* Hf0.8Ta0.13Si0.07Ox glass: ML-r2SCAN+rVV10 (remark: a learned potential made the glass) E_form -3.58 eV/atom
* VSrS3 in #36: ML-r2SCAN and PBEsol+U static dielectric constant κ 18.5
* GaInAg2Te4 in #121, iodine-on-tellurium substitution (I_Te): ML-HSE06 hybrid DFT (remark: further charges may be stable) (0/+) defect level above the top of the valence band 0.72 eV
* Li3YMg2Tl2Se8 in Cc: ML-r2SCAN and r2SCAN+rVV10 static dielectric constant κ 10.9
* As2O5Te in #15, silicon-on-arsenic substitution (Si_As): an ML model of the study of a defect (r2SCAN+rVV10, against HSE06's band edges) (remark: further charges may be stable) E_form (mid-gap Fermi level, growth conditions favoring the defect) 2.81 eV
* amorphous Zn77Ti16In7 oxide: ML-r2SCAN meta-GGA (remark: a learned potential made the glass) dielectric constant κ (static) 15.4
* cubic HfN(100)/tetragonal Sr4As2O(101): ML-r2SCAN+rVV10 (remark: this method failed a lab check) work of separation W_sep 0.95 J/m2
* Na2SiP2O8 in #147: ML-r2SCAN meta-GGA optical dielectric constant calculated with r2SCAN 2.44